Machine-learning estimates, not calculations

With estimated HSE06, we obtain for a B-on-Al substitution next to a Be-on-Al substitution in alpha-Al2O3 (remark: shallow levels aren't counted) a charge-state transition level (0/−) referenced to the VBM of 1.71 eV.
With surrogate HSE06, we obtain for an interstitial Li atom next to the Si self-interstitial in Si (remark: shallow levels aren't counted) a charge-state transition level (3+/+) referenced to the VBM of 0.13 eV.
Calculations on La on Hf's site next to Ti on Zr's site in HfZrO4 in Pc (an ordered alloy) with ML-predicted HSE06 (remark: shallow levels aren't counted) yield a charge-state transition level (+/0) referenced to the VBM of 0.69 eV.
With estimated HSE06, we obtain for an In-on-Ga substitution next to a missing Ga atom in GaN (remark: shallow levels aren't counted) a charge-state transition level (−/2−) referenced to the VBM of 1.85 eV.
With ML-HSE06, we obtain for interstitial Li next to interstitial Na in 4H-SiC in P63mc (remark: shallow levels aren't counted) a charge-state transition level (2+/0) referenced to the VBM of 2.48 eV.
With ML-predicted HSE06, we obtain for Sc on a lattice site next to Si on a lattice site in cubic diamond (C) (remark: shallow levels aren't counted) a charge-state transition level (+/0) referenced to the VBM of 2.56 eV.
Calculations on Na on Ti's site next to Na on Ti's site in anatase TiO2 in I41/amd with ML-estimated HSE06 (remark: shallow levels aren't counted) yield a charge-state transition level (2−/4−) referenced to the VBM of 1.74 eV.
Calculations on P on Si's site next to Sr on Si's site in alpha-quartz SiO2 in P3221 with ML-predicted HSE06 (remark: shallow levels aren't counted) yield a charge-state transition level (2+/+) referenced to the VBM of 0.64 eV.